Machine-learning estimates, not calculations

{"formula": "monoclinic ZrO2", "sg": "P21/c", "case": "F_O-In_Zr pair", "xc": "estimated HSE06", "reaction energy gain for F_O(+1) + In_Zr(-1) → F_O–In_Zr(0) [eV]": 0.48}
{"formula": "bulk 2H-MoS2", "case": "Be replacing a Mo atom next to a N_i interstitial", "xc": "ML-estimated HSE06", "binding energy when E_F lies at the valence band's top [eV]": 1.62}
{"formula": "4H-SiC", "case": "first-neighbour pair formed by an extra O atom between lattice sites and the Ni_i defect", "xc": "ML-HSE06", "fixed-charge binding energy (q = +1) [eV]": 1.15}
{"formula": "β-Si3N4", "case": "substitutional B on the Si sublattice next to Nb on the Si site", "xc": "estimated HSE06", "fixed-charge binding energy for B_Si(-1) + Nb_Si(-1) → B_Si–Nb_Si(-2) [eV]": -0.15}
{"formula": "wurtzite GaN", "case": "C on N's site next to Ca on Ga's site", "xc": "estimated HSE06", "charge-conserving binding energy for C_N(-1) + Ca_Ga(-1) → C_N–Ca_Ga(-2) [eV]": -1.16}
{"formula": "α-quartz SiO2", "case": "Li substituting for Si paired with a single Fe atom replacing Si at nearest-neighbour distance", "xc": "ML-estimated HSE06", "equilibrium binding energy at mid-gap [eV]": 0.12}
{"formula": "rutile SnO2", "case": "vacant Sn site next to a Co interstitial", "xc": "ML-HSE06", "binding energy when E_F lies at mid-gap [eV]": 3.46}
{"formula": "HfZrO4", "sg": "Pc", "case": "complex of a S_O substitution and Y in place of one Hf atom, an ordered alloy", "xc": "ML-HSE06", "stabilization energy of the pair in S_O(+6) + Y_Hf(+1) → S_O–Y_Hf(+7) [eV]": 1.38}